Machine-learning estimates, not calculations

- P$\bar{6}$m2 TaN(10$\bar{1}$1) deposited on R$\bar{3}$m NaTmS$_{2}$(10$\bar{1}$4): ML-predicted r2SCAN+rVV10 (remark: this method failed a lab check: work of separation) work of separation 2.3 J/m2